| formula | symmetry | system | theory | remark | (−1/0) acceptor level above the valence band [eV] |
|---|---|---|---|---|---|
| Cu2CdGeSe2S2 | Fmm2, #42 | Al replacing Ge (Al_Ge) | ML-DFT-HSE06 | further charges may be stable | 0.05 |
| RbYO2 | R-3m | interstitial O | ML-r2SCAN with HSE06 band edges | further charges may be stable | 3.11 |
| Zn2GeSiP4 | I-4 | Ga on Si's site | ML-DD-RSH-CAM | further charges may be stable | 0.03 |
| PdSiS3 | C2/m, #12 | S monovacancy (V_S) | ML-r2SCAN+rVV10 with HSE06 band edges | further charges may be stable | 2.03 |
| Ag3Sn2Ge3P6 | I-43m, #217 | Se replacing P (Se_P) | ML-DFT-HSE06 | further charges may be stable | 0.42 |
| AgInTeS | Cc, #9 | Sn replacing In (Sn_In) | ML-r2SCAN+rVV10 with HSE06 band edges | further charges may be stable | 1.16 |
| CaTa8O18F6 | Pmmm | La on F's site | ML-r2SCAN with HSE06 band edges | further charges may be stable | 4.12 |
| YSc3O6 | P2_1/m, #11 | Br replacing O (Br_O) | ML-r2SCAN with HSE06 band edges | further charges may be stable | 4.45 |
| monoclinic Li3BN2 | - | Ni replacing Li (Ni_Li) | ML-DFT-HSE06 | further charges may be stable | 3.63 |
| MnFeO5 | P2_1/c, #14 | Si replacing Fe (Si_Fe) | ML-DD-RSH-CAM | further charges may be stable | 2.50 |
| BiAl2Se4 | P4/nnc, #126 | N replacing Se (N_Se) | ML-DFT-HSE06 | further charges may be stable | 0.63 |
| Ag6W3O8(TiO3)4 | C2/c, #15 | O self-interstitial (O_i) | ML-DFT-HSE06 | further charges may be stable | 1.16 |